Within ML-DFT (r2SCAN), crystalline W3YN4 on amorphous ZrO2 (remark: a learned potential made the glass; this method failed a lab check) is found to have an effective work function of 3.8 eV.
Within ML-DFT (r2SCAN), Nb3Ni on amorphous ZrO2 with 4.5 O/nm² between them (remark: a learned potential made the glass; this method failed a lab check) is found to have an effective work function of 4.0 eV.